At the ML-r2SCAN level, B2Pd2Ru6Sc5 (space group F-43m) shows a cohesive energy of 5.84 eV/atom. According to ML-r2SCAN, OSb (space group Pm-3m) has a vibrational Helmholtz free energy at 298 K of -10 meV/atom. According to ML-r2SCAN, Ta5Co5Ni5Ru3Au2 (space group R-3m) has a volume-normalised absorption cross-section of a small spherical particle in water over 700–1350 nm of 3.34 μm²/μm³. At the ML-r2SCAN level, SrSb3Hg8 (space group R3m) shows a cohesive energy of 1.67 eV/atom. At the ML-r2SCAN+U shifted to the HSE06 gap level, MgO8Sn4 (space group Pc) shows a n(589 nm) of 2.24. According to ML-r2SCAN, Ag4Al3PdY2 (space group P-4m2) has an interband imaginary permittivity ε″ at 5 eV of 6.26. At the ML-r2SCAN+rVV10 level, Na2OS3U (space group Immm) shows a density of states effective mass for electrons of 9.9 m0. According to ML-r2SCAN, Hf2Sc (space group P6_3/mmc) has an interband imaginary permittivity ε″ at 3 eV of 15.2. At the ML-r2SCAN level, Ac2As2CuMgO2 (space group P-4m2) shows a product of resistivity and electron mean free path along the most favourable axis of 22.2 ×10⁻¹⁶ Ω m². At the ML-r2SCAN+rVV10 level, LaScSn3Te6 (space group R-3c) shows a zero-point vibrational energy (ZPVE) of 17.6 meV/atom. At the ML-r2SCAN+rVV10 shifted to the HSE06 gap level, C20H20Cl2Tl2O4 (space group P1) shows a long-wavelength refractive index of 1.81. According to ML-r2SCAN, AuNi5Zn6 (space group Cmmm) has a −ε_1/ε_2 at 633 nm of 0.53.